Machine-learning estimates, not calculations

formula & space group & system & method & remark & result \\
\hline
4H-CSi & - & vacancy-assisted diffusion of substitutional Mg on Si sites, charge state 0 & estimated r²SCAN & - & migration barrier 5.15 eV \\
zinc-blende GaAs & F-43m & Te on As's site next to interstitial Be & ML-HSE06 & shallow levels aren't counted & (+3/+1) transition level above the valence band 0.5 eV \\
sinoite (N2OSi2) & - & Lu–Sn defect pair (Lu_{Si}–Sn_{Si}) & estimated HSE06 & - & pair binding energy (positive if bound) for neutral pair from neutral constituents 0.25 eV \\
zincblende InP & - & Ba–Ca defect pair (Ba_{In}–Ca_{In}) & ML-predicted HSE06 & - & pair binding energy (positive if bound) for (Ba_{In}–Ca_{In})⁻² from Ba_{In}⁻¹ + Ca_{In}⁻¹ -0.27 eV \\